Neither calculated nor measured, every value below is a machine-learned model's estimate of what the named method would find. Some random noise has been added.

For reference, the surrogate r2SCAN interface segregation energy (lowest-energy interface site minus semiconductor bulk site) for the Ti<sub>5</sub>Si<sub>3</sub> (Mn5Si3 type)/Ge(110) heterointerface hosting an extra platinum atom between lattice sites (remark: an idealized interface) is -2.5 eV.
If surrogate HSE06 is used for a monovacancy with one Al substituted in its first shell in diamond-cubic Ge after capturing an interstitial niobium atom, the resulting trapping energy (energy released when the neutral cluster binds one more neutral interstitial) is 2.1 eV.
Result for a Sb–F defect pair (Sb<sub>O</sub>–F<sub>O</sub>) in tetragonal TiSrO<sub>3</sub>, surrogate HSE06 level, association energy (neutral pair from neutral constituents, isolated defects minus complex): 2.0 eV.
System: HfNi<sub>2</sub>Si<sub>2</sub> (relaxed from COD 1539240) on Si(111) with the boron interstitial at the interface (remark: an idealized interface); functional: surrogate r2SCAN; interfacial segregation energy (energy at the preferred interface site, taking the semiconductor interior as zero): about -3.6 eV.
Note that the surrogate HSE06 binding energy (positive if they attract) (between neutral defects) for scandium in an interstitial position adjacent to substitutional sulfur on the nitrogen site (Scᵢ–S_N) in zinc-blende boron nitride is 1.5 eV.
In the case of a defect pair of interstitial Hf and a Ga vacancy in GaSb-I, the E<sub>bind</sub> (neutral pair from neutral constituents, energy released on pairing) from surrogate HSE06 is 2.46 eV.
